Machine-learning estimates, not calculations

Task: estimate the ML-HSE06 result for F on O's site next to a vacancy of O in ceria (CeO2) in Fm-3m.
Answer: binding energy (positive if they attract) (Fermi level at mid-gap) -0.22 eV

Task: estimate the ML-estimated HSE06 result for a complex of antisite oxygen on the silicon sublattice and an oxygen interstitial (O_Si–O_i) in quartz (silica) in #154.
Answer: binding energy (positive if they attract) (O_Si(+1) + O_i(0) → O_Si–O_i(+1)) 2.98 eV

Task: estimate the estimated HSE06 result for a complex of rhenium substituting for aluminum and a nitrogen vacancy (Re_Al–V_N) in aluminum nitride (AlN).
Answer: binding energy (positive if they attract) (Re_Al(+2) + v_N(+2) → Re_Al–v_N(+4)) -1.49 eV

Q: What does estimated HSE06 give for a complex of interstitial copper and interstitial iron (Cu_i–Fe_i) in cassiterite (tin dioxide) (remark: shallow levels aren't counted)?
A: The transition level above valence band (+5/+4) is 0.35 eV.